Estimated by a model fitted to DFT

[ML-predicted r²SCAN+rVV10] Cr(110) on RuO2(110) (rutile structure) (remark: this method has passed no lab check, and failed one on pairs that react): work of separation = 4.23 J/m²
[ML-predicted r²SCAN+rVV10] CsCl-type NdZn (100)/trigonal PtSe2 (0001) interface: work of separation = 2.08 J/m²